Machine-learning estimates, not calculations

α-quartz SiO2, nearest-neighbour pair of a vacancy on the Si sublattice and an extra Fe atom between lattice sites by ML-HSE06 -> charge-neutral pair binding energy 5.64 eV
β-Ga2O3, vacant O site and Br occupying one O site side by side by ML-estimated HSE06 -> binding energy (positive if they attract) (between neutral defects) 0.3 eV
HfZrO4 (space group Pc), nearest-neighbour pair of one Ti atom in place of a host Zr atom and one Sc atom in place of a host Hf atom, an ordered alloy by surrogate HSE06 -> association energy for Sc_Hf(0) + Ti_Zr(0) → Sc_Hf–Ti_Zr(0) 0.14 eV
quartz-type GeO2, F on O's site next to interstitial Cu by ML-estimated HSE06 (remark: shallow levels aren't counted) -> location of ε(+2/0) above the valence band edge 3 eV